Crystal & Space group & Method & Electronic dielectric constant \\
\hline
Mg$_{2}$CdTeC$_{2}$O$_{10}$ & P2/c, monoclinic & ML-DFT-r2SCAN & 3.27 \\